Surrogate-model predictions

crystal	method	remark	W_sep [J m⁻²]
copper(110) on a silver bromide (110) substrate	ML-r2SCAN+rVV10	this method failed a lab check: work of separation	1.52
Ti₃AlC(111) on a hexagonal silicon nitride (101̄0) substrate	ML-r2SCAN+rVV10	this method failed a lab check: work of separation	3.51
film of lithium(110) on V-terminated A15-type trivanadium silicide (001)	ML-r2SCAN+rVV10	this method has passed no lab check, and failed one on pairs that react	1.97
NdHg(100) on a Nb₅Se₄(110) substrate	ML-r2SCAN+rVV10	-	1.74
film of vanadium(110) on matlockite-type lanthanum oxychloride (001)	ML-r2SCAN+rVV10	this method failed a lab check: a work of adhesion's change between two substrates	0.94
Nb(110) on B-ended MoB2(0001) (rhombohedral MoB2 structure)	ML-r2SCAN+rVV10	this method has passed no lab check, and failed one on pairs that react	5.76
Pnma PdSi(101) on Pm-3m CoGa(110)	ML-r2SCAN+rVV10	-	2.74
F-43m ZnSe(110) on Fm-3m LuN(100)	ML-r2SCAN+rVV10	-	0.53